Machine-learning estimates, not calculations

{"compound": "film of rhombohedral LaAlO3(11-20) on Cu2SiS3(010)", "method": "estimated r²SCAN+rVV10", "work of separation [J/m²]": 1.43}
{"compound": "P21 HfZrO4(001) [ferroelectric hafnia (100)] on Fm-3m KF(100)", "method": "estimated r²SCAN+rVV10", "work of separation [J/m²]": 0.82}
{"compound": "film of NbIr3(110) on Cu3Sn(100)", "method": "estimated r²SCAN+rVV10", "work of separation [J/m²]": 3.82}
{"compound": "TiSi-terminated Ti5Si3(0001)/La(111) interface", "method": "estimated r²SCAN+rVV10", "remark": "this method has passed no lab check, and failed one on pairs that react", "work of separation [J/m²]": 2.59}
{"compound": "film of rhombohedral GeTe(11-20) on Cu2CdGeTe4(110)", "method": "estimated r²SCAN+rVV10", "work of separation [J/m²]": 0.67}
{"compound": "film of BP(110) on Li2AgSb(110)", "method": "estimated r²SCAN+rVV10", "work of separation [J/m²]": 1.18}
{"compound": "film of Ni3Si(111) on TaO2(100)", "method": "estimated r²SCAN+rVV10", "work of separation [J/m²]": 1.69}
{"compound": "I4/mmm ZrAl3(001) on Fm-3m ErSb(100)", "method": "estimated r²SCAN+rVV10", "work of separation [J/m²]": 1.48}
{"compound": "Sc(0001) on HfO2(210) (polar orthorhombic hafnia structure)", "method": "estimated r²SCAN+rVV10", "remark": "this method failed a lab check: a work of adhesion's change between two substrates", "work of separation [J/m²]": 2.17}
{"compound": "film of ScPd3(110) on SnS(100)", "method": "estimated r²SCAN+rVV10", "remark": "this method failed a lab check: work of separation", "work of separation [J/m²]": 1.85}
{"compound": "film of CuSe2(010) on AlGaN2(110) [wurtzite (10-10)]", "method": "estimated r²SCAN+rVV10", "remark": "this method failed a lab check: work of separation", "work of separation [J/m²]": 1.16}
{"compound": "P4/mbm Nb3Si2(100) on P21/m TaSe3(001)", "method": "estimated r²SCAN+rVV10", "work of separation [J/m²]": 2.77}
{"compound": "Fm-3m LaSb(100) on Fm-3m GdSb(100)", "method": "estimated r²SCAN+rVV10", "work of separation [J/m²]": 1.34}
{"compound": "film of ThNi2(0001) on SrPd2(111)", "method": "estimated r²SCAN+rVV10", "work of separation [J/m²]": 2.57}
{"compound": "film of TmIn3(110) on ZrGe2(010)", "method": "estimated r²SCAN+rVV10", "work of separation [J/m²]": 2.14}
{"compound": "P63/mmc Cr2AlC(10-10) on I41/a SrWO4(101)", "method": "estimated r²SCAN+rVV10", "remark": "this method failed a lab check: work of separation", "work of separation [J/m²]": 0.84}
{"compound": "film of Lu2Si2O7(110) on RuSb2(010)", "method": "estimated r²SCAN+rVV10", "work of separation [J/m²]": 0.46}
{"compound": "film of RuO2(101) on TlF(001)", "method": "estimated r²SCAN+rVV10", "remark": "this method failed a lab check: work of separation", "work of separation [J/m²]": 0.71}
{"compound": "film of CaO2H2(0001) on RbTmO2(0001)", "method": "estimated r²SCAN+rVV10", "work of separation [J/m²]": 0.35}
{"compound": "film of TaC(100) on Bi2Te2Se(0001)", "method": "estimated r²SCAN+rVV10", "remark": "this method failed a lab check: work of separation", "work of separation [J/m²]": 0.66}
{"compound": "film of Nb3B2(100) on Zr2Ni(101)", "method": "estimated r²SCAN+rVV10", "work of separation [J/m²]": 4.34}
{"compound": "film of GdAlO3(100) on InAs(110)", "method": "estimated r²SCAN+rVV10", "work of separation [J/m²]": 0.5}
{"compound": "film of Pt2Si(112) on CuInSe2(110)", "method": "estimated r²SCAN+rVV10", "remark": "this method failed a lab check: work of separation", "work of separation [J/m²]": 1.43}
{"compound": "film of LiGa(111) on Nb3Au(100)", "method": "estimated r²SCAN+rVV10", "work of separation [J/m²]": 2.32}
{"compound": "Fm-3m RbI(110) on P2/c GdTaO4(001)", "method": "estimated r²SCAN+rVV10", "work of separation [J/m²]": 0.35}
{"compound": "film of NbB(010) on V5Si3(100)", "method": "estimated r²SCAN+rVV10", "work of separation [J/m²]": 6.22}
{"compound": "P63/mmc Os(0001) on P4/nmm LaOF(101)", "method": "estimated r²SCAN+rVV10", "remark": "this method failed a lab check: work of separation", "work of separation [J/m²]": 1.19}
{"compound": "film of body-centered cubic W(100) on BiCuS2(001)", "method": "estimated r²SCAN+rVV10", "remark": "this method failed a lab check: work of separation", "work of separation [J/m²]": 3.16}
{"compound": "film of Na2PtO2(011) on InN(0001)A", "method": "estimated r²SCAN+rVV10", "work of separation [J/m²]": 1.31}
{"compound": "film of TaNi3(001) on YPd3(111)", "method": "estimated r²SCAN+rVV10", "work of separation [J/m²]": 3.71}
{"compound": "film of KCl(110) on RbHoO2(10-14)", "method": "estimated r²SCAN+rVV10", "work of separation [J/m²]": 0.38}
{"compound": "film of Cu2SnS3(010) on NdN(100)", "method": "estimated r²SCAN+rVV10", "work of separation [J/m²]": 1.36}